Compound, Symmetry, Case, Functional, Lattice thermal conductivity along the c axis [W/m·K]
AgCoAsF6, P312, at 300 K, ML-r²SCAN+U, 0.7
Ag2 O5 Si1 Ti1, C2/m, 300 K, ML-r²SCAN+U, 1.4